formula; space group; system; functional; remark; formation energy in the -1 charge state with the Fermi level at the valence band maximum [eV]
ordered CuGa0.5Al0.5SeS; C2, #5; H interstitial, optimal growth conditions for forming the defect; ML-r2SCAN with HSE06 band edges; further charges may be stable; 3.12